La4Zn3CoRu2Pb7 (Cmmm)
functional: ML-DFT (r2SCAN)
unscreened plasma frequency: 2.38 eV

Fe2W2O9 (#65)
functional: ML-DFT (r2SCAN)
predicted bandgap: 1.09 eV

K4AgI5 (I4/mmm)
functional: ML-r2SCAN+rVV10
effective mass of holes: 1.53 m0

Ti2NbCu3Pt6 (#2)
functional: ML-DFT (r2SCAN)
unscreened plasma frequency: 3.14 eV

rocksaline MgMoN2(0001)/tetragonal Ba4Sb2O(001)
functional: ML-r2SCAN+rVV10 with HSE06 band edges
valence band offset Ev(film) − Ev(substrate): 0.89 eV

AlO_x-inserted amorphous SiO2/HfO2 at a cation dose of 10.9×10¹⁴ cm⁻²
functional: ML-DFT (r2SCAN)
remark: a learned potential made the glass; this method failed a lab check; the HfO2 is largely crystalline
gate threshold voltage shift: 0.200 V

a-In0.64Zn0.25Mg0.11O1.32
functional: ML-r2SCAN+rVV10
remark: a learned potential made the glass
formation energy per atom: -1.82 eV/atom

kagome CoSn(0001)/cubic GaP(110) junction
functional: ML-r2SCAN+rVV10
remark: this method failed a lab check
interfacial work of separation: 2.36 J/m^2